{"formula": "GaSr₂SbO₆", "sg": "No. 87", "case": "neutral Vac(Ga), Ga-rich", "xc": "ML-DFT-r2SCAN", "variation of the total magnetic moment [Bohr magnetons]": 1.04}